Sr₃₀Os₆Ru₄N₃₀O₅ (R3̄, no. 148) was studied in ML-r2SCAN meta-GGA, where its bulk modulus B equals 90 GPa.

a SrF₂(111)/monoclinic Ga₂O₃(100) heterostructure was studied in ML-r2SCAN+rVV10 with HSE06 band edges, where its valence band offset of the film with respect to the substrate equals -2.17 eV.